Output of a DFT surrogate for possibly hypothetical materials.

Calculations on monoclinic BaAuCrTe3 [P2_1/m, No. 11] with ML-r2SCAN+rVV10 yield a log moment slope with log volume of 0.4. With ML-r2SCAN, we obtain for hexagonal indium(III) formate (C3H3InO6) [P6_3, No. 173] a mean sound speed of 2.4 km/s.